| Crystal | Space group | System | Theory | Isotopically pure lattice thermal conductivity [W/(m K)] |
|---|---|---|---|---|
| Al$_2$CdTe$_4$ | I$\bar{4}$ | at 300 kelvin | ML-r2SCAN meta-GGA | 3.8 |